Estimated by a model fitted to DFT

rhombohedral SmSI(0001) on top of trigonal Sm2O2Se(01-11) | ML-predicted r2SCAN+rVV10 | work of separation 0.24 J/m2
orthorhombic Bi2SiO5(100) on top of orthorhombic AlGaN2(100) [wurtzite (11-20)] | ML-predicted r2SCAN+rVV10 | work of separation 3.6 J/m2
hexagonal WN(0001) on top of orthorhombic Y3TaO7(110) | ML-predicted r2SCAN+rVV10 (remark: this method failed a lab check: work of separation) | work of separation 2.55 J/m2
Zn(0001) on Bi2O3(010) (bismite structure) | ML-predicted r2SCAN+rVV10 (remark: this method failed a lab check: a work of adhesion's change between two substrates) | work of separation 0.53 J/m2
Sr(111)/TiB(210) stack | ML-predicted r2SCAN+rVV10 (remark: this method has passed no lab check, and failed one on pairs that react) | work of separation 1.79 J/m2
trigonal MgBr2(0001) on top of rhombohedral RbSmS2(10-14) | ML-predicted r2SCAN+rVV10 | work of separation 0.21 J/m2
fcc Pd(111) on top of hexagonal CdSe(0001)A | ML-predicted r2SCAN+rVV10 (remark: this method failed a lab check: work of separation) | work of separation 1.73 J/m2
Pd(111)/MoO3(100) stack | ML-predicted r2SCAN+rVV10 (remark: this method failed a lab check: a work of adhesion's change between two substrates) | work of separation 0.89 J/m2
tetragonal Ba3In2O6(001) on top of monoclinic As2Se3(010) | ML-predicted r2SCAN+rVV10 | work of separation 0.42 J/m2
cubic HfW2(100) on top of grossite CaAl4O7(110) | ML-predicted r2SCAN+rVV10 (remark: this method failed a lab check: work of separation) | work of separation 2.72 J/m2
tetragonal NbAs(001) on top of rhombohedral ScBO3(10-14) | ML-predicted r2SCAN+rVV10 (remark: this method failed a lab check: work of separation) | work of separation 1.52 J/m2
tetragonal CuInS2(110) on top of cubic ZnSe(110) | ML-predicted r2SCAN+rVV10 | work of separation 1.16 J/m2
cubic Co2MnSi(110) on top of hexagonal Sc5Si3(10-10) | ML-predicted r2SCAN+rVV10 | work of separation 3.62 J/m2
cubic TiN(100) on top of tetragonal ZnGeAs2(100) | ML-predicted r2SCAN+rVV10 (remark: this method failed a lab check: work of separation) | work of separation 1.05 J/m2
tetragonal MoSi2(110) on top of hexagonal YCu5(0001) | ML-predicted r2SCAN+rVV10 | work of separation 3.55 J/m2
trigonal SiO2(01-11) on top of cubic RbAu(110) | ML-predicted r2SCAN+rVV10 | work of separation 1.24 J/m2